Learned estimates of DFT results for known or invented materials

1. 1L-WSSe (S side down) in contact with Cu(110): ML-r2SCAN+rVV10 with HSE06 band edges (remark: this method failed a lab check) n-type Schottky barrier height 0.4 eV